Neural-network predictions for possibly hypothetical materials (not calculations)

cesium zinc aluminum fluoride CsZnAlF$_6$ [Imma, #74], neutral missing Cs atom ($\mathrm{V_{Cs}}$), Cs-rich limit by ML-r2SCAN+rVV10 → formation energy 6.94 eV
glassy Sr–Si–Sc–O (21.7 at.% Sr, 16.8 at.% Si, 2.5 at.% Sc and 59 at.% O) by ML-r²SCAN (remark: a learned potential made the glass) → predicted gap with tail states 4.16 eV
thorium nickel germanide ThNiGe$_3$ [P2/m, #10], (101) surface by ML-r²SCAN → surface energy 1.20 J/m²
Sr-Li-Pd compound SrLi$_9$Pd$_4$ [I4/mcm, #140] by ML-r²SCAN → resistivity at 300 K 15.6 μΩ cm